Calculated results with some random noise added

monoclinic hafnium oxide, scandium-copper pair (Sc_Hf–Cu_i) by approximate HSE06 hybrid DFT => Eb for (Sc_Hf-Cu_i)^{+2} formed from Sc_Hf^{-1} + Cu_i^{+3} (isolated defects minus complex) 1.07 eV
SiC (space group F-43m), Se migration by the vacancy mechanism, 3C, on Si's site, paired with a vacancy of Si, charge 0, unpaired electrons: 2 by approximate r2SCAN meta-GGA (remark: In r2SCAN the search met a form with two or more host atoms on other elements' sites, 1.6 eV under the path's top) => migration barrier in all three dimensions 5.49 eV
alpha-alumina, titanium-zinc pair (Ti_Al–Zn_Al) by approximate HSE06 hybrid DFT => (0/-1) thermodynamic transition level below the conduction band edge 3.06 eV